AsBaNbO$_{6}$ (P2$_{1}$/c), (001) facet | ML-r2SCAN | E$_{surf}$: 0.6 J m⁻²
ordered HgGe$_{0.5}$Si$_{0.5}$P$_{2}$ (I$\bar{4}$2m), (101) facet | ML-r2SCAN+rVV10 | E$_{surf}$: 0.7 J m⁻²
VMnAs2 (Pmc21), (110) surface | ML-r2SCAN | E$_{surf}$: 1.0 J m⁻²
Al$_{6}$In$_{17}$O$_{36}$Os (P1), (2$\bar{1}$4) facet | ML-r2SCAN | E$_{surf}$: 1.2 J m⁻²
SnNb2Te4 (C2/m), (001) surface | ML-r2SCAN | E$_{surf}$: 0.1 J m⁻²
Ge$_{2}$Ru$_{2}$Sm (P2$_{1}$/m), (103) facet | ML-r2SCAN | E$_{surf}$: 1.5 J m⁻²
Rb5CuAs2 (P63/mmc), (10-10) surface | ML-r2SCAN+rVV10 | E$_{surf}$: 0.3 J m⁻²
FeMn$_{3}$Sn$_{2}$ (Ibam), (011) facet | ML-r2SCAN | E$_{surf}$: 0.9 J m⁻²
AlP (P6$_{3}$/mmc), (0001) facet | ML-r2SCAN | E$_{surf}$: 0.8 J m⁻²
In$_{3}$MnRh$_{4}$ (P4/mmm), (101) facet | ML-r2SCAN | E$_{surf}$: 1.8 J m⁻²
AlOs$_{4}$Ta$_{3}$ (Im$\bar{3}$m), (111) facet | ML-r2SCAN | E$_{surf}$: 2.8 J m⁻²
tetragonal Nd5AgSe8 (I-4), (210) slab | ML-r2SCAN+rVV10 | E$_{surf}$: 0.8 J m⁻²
GaPtSc (Cmcm), (021) facet | ML-r2SCAN | E$_{surf}$: 1.5 J m⁻²
AlBiO$_{3}$ (C2/c), (100) facet | ML-r2SCAN | E$_{surf}$: 0.9 J m⁻²
Au$_{3}$RbSi$_{2}$ (Pmmn), (100) facet | ML-r2SCAN | E$_{surf}$: 0.6 J m⁻²
Cr$_{2}$O$_{6}$Tl (P4$_{2}$/mnm), (110) facet | ML-r2SCAN | E$_{surf}$: 0.5 J m⁻²